Estimates, from a fitted model

# ML-estimated direct gap [eV]; ML-estimated volume per atom V₀ [Å³]; ML-estimated band gap [eV]
Sr1.9Eu0.1BS6 is 2.45 22.9 2.41
Tl6Ni2In10Te9S11 is 1.38 28.4 1.21
CrOsP is 0.69 12.99 0.42
TlGaSnS4 is 2.82 26.3 2.30
RbSrAsS4 is 3.06 27.7 2.85
Cs2AgBiBr2.21I3.79 is 2.18 40.7 2.05
HfNiCl3N is 2.77 19.89 2.45
LaAlS3 is 2.84 21.0 2.93
F16SnC6Br4N2 is 5.10 16.87 4.20
Fe0.48Al1.52O3 [No. 12] is 3.49 9.68 2.89
La3NO3 is 2.22 17.24 2.44
Sr2AgBr5 is 4.67 30.4 4.19
TiSiO3 is 2.10 11.04 1.69
Al4GeC4 is 2.87 11.73 2.25
Tl3TaO4 [Imm2] is 3.21 20.2 2.79
KGeAsS4 is 2.75 25.9 2.44